1. Ag(100)/1L ZrS2: ML-r2SCAN+rVV10 with HSE06 band edges (remark: this method failed a lab check) Schottky barrier to the conduction band 0.31 eV
2. monolayer SnS2 on HfN(100): ML-r2SCAN+rVV10 with HSE06 band edges (remark: this method failed a lab check) Schottky barrier to the conduction band 0.20 eV
3. Tl(0001)/1L MoSi2N4: ML-r2SCAN+rVV10 with HSE06 band edges (remark: this method failed a lab check) Schottky barrier to the conduction band 0.01 eV
4. TaC(100)/1L MoSe2: ML-r2SCAN+rVV10 with HSE06 band edges (remark: this method failed a lab check) Schottky barrier to the conduction band 0.30 eV
5. ZrSiSe/1L PbI2: ML-r2SCAN+rVV10 with HSE06 band edges (remark: this method failed a lab check) Schottky barrier to the conduction band 0.70 eV
6. monolayer GeSe on Bi(0001): ML-r2SCAN+rVV10 with HSE06 band edges (remark: this method failed a lab check) Schottky barrier to the conduction band 0.96 eV
7. HfSiS/1L GeSe: ML-r2SCAN+rVV10 with HSE06 band edges (remark: this method failed a lab check) Schottky barrier to the conduction band 1.40 eV
8. Pb(100)/1L MoSSe (Se side down): ML-r2SCAN+rVV10 with HSE06 band edges (remark: this method failed a lab check) Schottky barrier to the conduction band 0.64 eV
9. Au(110)/1L GeSe: ML-r2SCAN+rVV10 with HSE06 band edges (remark: this method failed a lab check) Schottky barrier to the conduction band 0.95 eV
10. TaSe2/1L BiOBr: ML-r2SCAN+rVV10 with HSE06 band edges (remark: this method failed a lab check) Schottky barrier to the conduction band 0.73 eV
11. NiSi2(110)/1L InSe: ML-r2SCAN+rVV10 with HSE06 band edges (remark: this method failed a lab check) Schottky barrier to the conduction band 0.52 eV
12. monolayer HfSe2 on Au(111): ML-r2SCAN+rVV10 with HSE06 band edges (remark: this method failed a lab check) Schottky barrier to the conduction band 0.25 eV